Estimates from a network trained on simulations for known or invented materials (not simulated directly):

Calculations on the (311̄) face of RaTa₂O₆ (C2/c, no. 15) (from the bulk band edges) with ML-r²SCAN yield an ionization energy of 6.74 eV.
Calculations on the (212) surface of SrAl2O4 (Pnma) (from the bulk band edges) with ML-HSE yield an ionization energy of 7.07 eV.
With ML-HSE, we obtain for the (001) surface of HfF4 (P21/c) (from the bulk band edges) an ionization energy of 12.06 eV.
Calculations on the (001) surface of NaMg2ClO6 (P21/c) (from the bulk band edges) with ML-r²SCAN yield an ionization energy of 5.84 eV.
With ML-HSE, we obtain for the (010) face of Ca₅Sn₂Sb₆ (Pbam, no. 55) (from the bulk band edges) an ionization energy of 2.97 eV.
Calculations on the (111̄) face of HfSi₂O₆ (C2/c, no. 15) (from the bulk band edges) with ML-HSE yield an ionization energy of 9.65 eV.
With ML-r²SCAN, we obtain for the (112) face of Ba₂CuWO₆ (I4/mmm, no. 139) (from the bulk band edges) an ionization energy of 5.88 eV.
Calculations on the (110) face of BaRaPaInO₆ (Fm3̄m, no. 225) (from the bulk band edges) with ML-HSE yield an ionization energy of 6.50 eV.
Calculations on the (112) surface of Mg31Ga2Ge2Se20S16 (P-4m2) (from the bulk band edges) with ML-HSE yield an ionization energy of 5.02 eV.
Calculations on the (10-1) surface of Pb3O(OH)2Cl2 (C2/m) (from the bulk band edges) with ML-r²SCAN yield an ionization energy of 6.17 eV.
Calculations on the (210) face of KH₂AlO₃ (Pna2₁, no. 33) (from the bulk band edges) with ML-HSE yield an ionization energy of 7.09 eV.
With ML-HSE, we obtain for the (101̄) face of CaCd₁₀Te₇Se₄ (C2, no. 5) (from the bulk band edges) an ionization energy of 5.92 eV.